Surrogate-model predictions for possibly hypothetical materials (not simulated directly):

| Crystal | Functional | Remark | Work of separation per unit area [J/m2] |
|---|---|---|---|
| orthorhombic AuSn4(010)/tetragonal K2PtCl4(001) junction | ML-r2SCAN+rVV10 | this method failed a lab check | 0.2 |
| C2/m NbSb2(20-1) on Fm-3m MgO(100) | ML-r2SCAN+rVV10 | this method failed a lab check | 0.4 |